Learned estimates of DFT results (not calculations).

Crystal; Space group; Functional; Surface energy per unit area [J/m2]
Y₈Sr₂Si₅CO₂₆(120) surface; P1; ML-r²SCAN; 1.15
enargite-type copper selenophosphate(111) surface; -; ML-r²SCAN; 0.27